Predictions of a model fitted to DFT (not first-principles results).

The (010) surface of AlO (space group Pnnm) was studied in ML-r²SCAN+rVV10, where its ionization potential equals 6.09 eV.
The (101) facet of K2Hf3Ge3S23 (space group P21) was studied in ML-r²SCAN+rVV10, where its ionization potential equals 5.16 eV.
The (101) surface of CrZr7O16 (space group P1) was studied in ML-r²SCAN, where its ionization potential equals 5.89 eV.
The (100) facet of Si3PoO8 (space group Pm-3m) was studied in ML-r²SCAN, where its ionization potential equals 7.25 eV.